ML estimates for real and hypothetical materials

β-Lu2Si2O7(110) contacted by cubic PtAl(110) by ML-r2SCAN+rVV10 with HSE06 band edges (remark: this method failed a lab check) => electron barrier 2.07 eV